Surrogate-model predictions

Task: estimate the ML-estimated HSE06 hybrid DFT result for migration of the arsenic interstitial in tetragonal ZrO2 (q = +3).
Answer: migration barrier 1.92 eV